Surrogate-model predictions for possibly hypothetical materials (not first-principles results)

* InGaAs (62.5% In)/GaSb heterojunction on GaSb(001): ML-HSE06 with spin–orbit coupling (remark: this method failed a lab check) E_v(In0.625Ga0.375As) - E_v(GaSb) -0.42 eV
* Al1 Cu2 Ga8 O20 Ti3 (space group Pbcm, no. 57): ML-DFT-r2SCAN average electron effective mass 3.8 mₑ
* a-Ho0.9Hf0.1O1.55/Si interface: ML-r²SCAN with hybrid band edges (remark: a learned potential made the glass; this method failed a lab check; 4f levels left out) conduction band offset (Ho0.9Hf0.1O1.55 relative to Si) 1.56 eV
* GaAs/AlGaAs (56.25% Al) heterojunction on AlAs(001): ML-HSE06 with spin–orbit coupling (remark: this method failed a lab check) E_v(GaAs) - E_v(Al0.5625Ga0.4375As) 0.34 eV